# Output of a DFT surrogate for real and hypothetical materials (not simulated directly)

PbNiPt (space group F-43m, cubic) by ML-r²SCAN -> plasma frequency 5.34 eV
glassy Ge34Se34Te32 by ML-r2SCAN with HSE06's shift (remark: a learned potential made the glass; this method failed a lab check) -> predicted Tauc gap 0.82 eV
interface of In0.1875Al0.8125As0.3125Sb0.6875 with In0.5Al0.0625Ga0.4375Sb, (001) orientation, at the in-plane lattice constant of GaSb by ML-HSE06 + SOC (remark: this method failed a lab check) -> electron barrier from the first layer into the second -0.42 eV
(001)-oriented Ba2Nd4ZnNiO10 surface (space group P21, monoclinic), from the bulk band edges by ML-r2SCAN+U (remark: 4f levels left out) -> ionization energy 4.21 eV
Pmn21 Cu2ZnSiS4(010) on P-3m1 Hf2N2Te(0001) by ML-r2SCAN+rVV10 with HSE06 band edges -> valence offset (film less substrate) -0.95 eV
Cr2P (space group Pnma, orthorhombic), P–Cr antisite pair, charge: 0 by ML-r²SCAN -> energy to exchange two nearby atoms 3.51 eV
rhombohedral CaCO3(0001)/cubic Si(100) interface by ML-r2SCAN+rVV10 with HSE06 band edges -> valence offset (film less substrate) -3.69 eV
Mn10SiGeP2 (space group P4/mmm, tetragonal) by ML-GGA-PBEsol -> shear modulus 122 GPa
LaGdO3 (space group Pnma, orthorhombic) by ML-r²SCAN (remark: without LO-TO splitting) -> top optical phonon 594 cm-1
glassy Se37Ge36As27 by ML-r2SCAN+D3 (remark: a learned potential made the glass) -> predicted gap without tail states 1.36 eV
CaGd2GaAgOs (space group P63/mmc, hexagonal) by ML-r²SCAN -> plasma frequency 2.73 eV
YAgF2Cl2 (space group Cmmm, orthorhombic) by ML-HSEsol -> energy of formation -2.72 eV/atom
CrTiTaO6 (space group P-31c, trigonal), calculated at 300 K by ML-r2SCAN+U -> isotopically pure lattice thermal conductivity 9.2 W/(m K)
Ce2W3O12 (space group C2/c, monoclinic) by ML-r2SCAN+U (remark: without LO-TO splitting) -> top optical phonon 959 cm-1
CaMg7Zn56O64 (space group Cm, monoclinic) by ML-r²SCAN -> shear modulus 43.2 GPa
SrGd2O4 (space group Pnma, orthorhombic) by ML-r2SCAN, quasi-harmonic to first order -> mean linear thermal expansion at 300 K by r2SCAN 11.3 10⁻⁶/K
W (space group Pm-3n, cubic), dilute Au dopant by ML-r²SCAN -> heat of solution from its element 1.41 eV
Ni3Co4In (space group P4/mmm) by ML-r²SCAN -> bulk modulus 181 GPa
HfAg2Zn3 (space group P6/mmm), (10-11) surface by ML-RPBE -> adsorption energy of H by RPBE -0.30 eV
K5Mo4SbO16 (space group P-1, triclinic) by ML-r²SCAN -> static permittivity 9.0
Sr11Mg2Pt2Au8 (space group Cm), (010) surface by ML-r²SCAN -> surface energy 0.58 J/m2
In(101) deposited on SrO(110) by ML-r2SCAN+rVV10 (remark: this method failed a lab check) -> work of separation 1.27 J/m²
Pd2Rh3W9 (space group C2/c, monoclinic), neutral V_W, μ_W at the W-rich limit by ML-r²SCAN -> defect formation energy 2.51 eV
AgCu<sub>2</sub>PS<sub>4</sub> (space group Pmn2<sub>1</sub>), Nd at the Ag position, defect formation energy minimized over growth conditions by ML-r2SCAN with HSE06 band edges (remark: further charges may be stable) -> formation energy with Fermi level in mid gap 3.13 eV
amorphous Nb59Si19Sc13Hf9 oxide by ML-r2SCAN with HSE06's shift (remark: a learned potential made the glass; this method failed a lab check) -> predicted Tauc gap 4.37 eV
P42/nmc Nb4O5(100) on P-3m1 Ag2BaS2(0001) by ML-r2SCAN+rVV10 (remark: this method failed a lab check) -> work of separation 1.89 J/m²
(100)-oriented CaRh2Ag surface (space group I4/mmm, tetragonal) by ML-r²SCAN -> work function 3.53 eV
glassy BOxNy (N/(N+O) = 0.19) by ML-r²SCAN (remark: a learned potential made the glass) -> static dielectric constant 3.90
glassy Ba0.5H0.5 (mass density 1.626 g cm⁻³) by ML-r2SCAN+rVV10 (remark: a learned potential made the glass) -> Young's modulus 24.4 GPa
Y2LaN3 (space group P-3m1), interstitial Cu by an ML model of the study of a defect (r2SCAN, against HSE06's band edges) (remark: further charges may be stable) -> defect's formation energy in mid-gap, under the growth that favours it 2.10 eV
Lu2NiO4 (space group Cccm, orthorhombic) by ML-r2SCAN+U and HSE06 -> static permittivity 14.4
Al3InSnTe4 (space group P-3m1, trigonal) by ML-r2SCAN+rVV10 -> energy of formation -0.38 eV/atom